Compound, Method, Remark, Hole barrier height [eV]
"rhombohedral Al₂O₃(112̄3) covered by Zr(0001), fit 2", ML-r2SCAN+rVV10 with HSE06 band edges, this method failed a lab check, 4.9
Ar(100) covered by BaMoO₃(111), ML-r2SCAN+rVV10 with HSE06 band edges, this method failed a lab check, 7.6
Si₃Ge(210) [diamond structure (310)] covered by Ru(101̄0), ML-r2SCAN+rVV10 with HSE06 band edges, this method failed a lab check, 0.4
SrTe(100) covered by NbP(101), ML-r2SCAN+rVV10 with HSE06 band edges, this method failed a lab check, 1.3
Lu₂SiO₅(111̄) covered by Pt(110), ML-r2SCAN+rVV10 with HSE06 band edges, this method failed a lab check, 3.1
Cu₂CdGeSe₄(001) covered by MoP(101̄0), ML-r2SCAN+rVV10 with HSE06 band edges, this method failed a lab check, 0.4
Cmcm ZrSi2(010) on R-3c AlF3(10-14), ML-r2SCAN+rVV10 with HSE06 band edges, this method failed a lab check, 7.8
Pbcn W2C(101) on P21/c NdS2(100), ML-r2SCAN+rVV10 with HSE06 band edges, this method failed a lab check; 4f levels left out, 1.3
Ba₃As₁₄(010) covered by MnPt(110), ML-r2SCAN+rVV10 with HSE06 band edges, this method failed a lab check, 0.8
SrMg₂As₂(101̄1) covered by Ti₅Si₄(001), ML-r2SCAN+rVV10 with HSE06 band edges, this method failed a lab check, 1.2
CsS(010) covered by CrO₂(110), ML-r2SCAN+rVV10 with HSE06 band edges, this method failed a lab check, 0.4
B₆O(011̄2) covered by NbAs₂(201̄), ML-r2SCAN+rVV10 with HSE06 band edges, this method failed a lab check, 1.7
cubic CdS(100) covered by Mo(110), ML-r2SCAN+rVV10 with HSE06 band edges, this method failed a lab check, 1.5
Na₂Se(110) covered by β-MoTe₂(001), ML-r2SCAN+rVV10 with HSE06 band edges, this method failed a lab check, 1.0
"Li₂Te(111) covered by ScSe(100), fit 4", ML-r2SCAN+rVV10 with HSE06 band edges, this method failed a lab check, 2.0
hexagonal Si₃N₄(101̄0) covered by CoSi(111), ML-r2SCAN+rVV10 with HSE06 band edges, this method failed a lab check, 2.1
CaMg₂As₂(0001) covered by Ta₂B(001), ML-r2SCAN+rVV10 with HSE06 band edges, this method failed a lab check, 1.5
MgAl₂Se₄(0001) covered by ScSe(100), ML-r2SCAN+rVV10 with HSE06 band edges, this method failed a lab check, 2.1
Ag₂MoO₄(111) covered by TiSb₂(112), ML-r2SCAN+rVV10 with HSE06 band edges, this method failed a lab check, 2.0
"Im-3m Na(110) on Cmc21 Sr2Nb2O7(010), fit 2", ML-r2SCAN+rVV10 with HSE06 band edges, this method failed a lab check, 4.0
Ba₂HfS₄(001) covered by α-W(111), ML-r2SCAN+rVV10 with HSE06 band edges, this method failed a lab check, 2.4
"Ba₂PdF₆(100) covered by ErSb(100), fit 2", ML-r2SCAN+rVV10 with HSE06 band edges, this method failed a lab check; 4f levels left out, 3.2
CeO₂(111) covered by PtSe₂(0001), ML-r2SCAN+rVV10 with HSE06 band edges, this method failed a lab check, 2.1
RuGe(110) covered by PtGe(101), ML-r2SCAN+rVV10 with HSE06 band edges, this method failed a lab check, 0.1